Predictions of a model fitted to DFT for known or invented materials:

| Crystal | Method | Remark | W<sub>sep</sub> [J/m2] |
|---|---|---|---|
| PbSe(110) (Fm-3m)/CaF<sub>2</sub>(111) (Fm-3m) interface | ML-r2SCAN+rVV10 | this method failed a lab check | 0.31 |
| InGaP<sub>2</sub>(112) (P-4m2) [zincblende (110)]/W(110) (Im-3m) interface | ML-r2SCAN+rVV10 | this method failed a lab check | 3.12 |
| Nb<sub>4</sub>N<sub>5</sub>(001) (I4/m)/AgInSe<sub>2</sub>(101) (I-42d) interface | ML-r2SCAN+rVV10 | this method failed a lab check | 0.98 |
| Bi<sub>2</sub>Ir<sub>2</sub>O<sub>7</sub>(110) (Fd-3m)/La<sub>2</sub>SiO<sub>5</sub>(010) (P2<sub>1</sub>/c) interface | ML-r2SCAN+rVV10 | this method failed a lab check | 1.20 |
| Cs<sub>2</sub>PbCl<sub>6</sub>(111) (Fm-3m)/Au(100) (Fm-3m) interface | ML-r2SCAN+rVV10 | this method failed a lab check | 0.79 |
| Ir(111) (Fm-3m)/Rb<sub>2</sub>TeCl<sub>6</sub>(111) (Fm-3m) interface | ML-r2SCAN+rVV10 | this method failed a lab check | 0.57 |
| HfSi(001) (Pnma)/CoSi(100) (P2<sub>1</sub>3) interface | ML-r2SCAN+rVV10 | this method failed a lab check | 3.34 |
| MoP(10-11) (P-6m2)/RbTmS<sub>2</sub>(0001) (R-3m) interface | ML-r2SCAN+rVV10 | this method failed a lab check | 0.37 |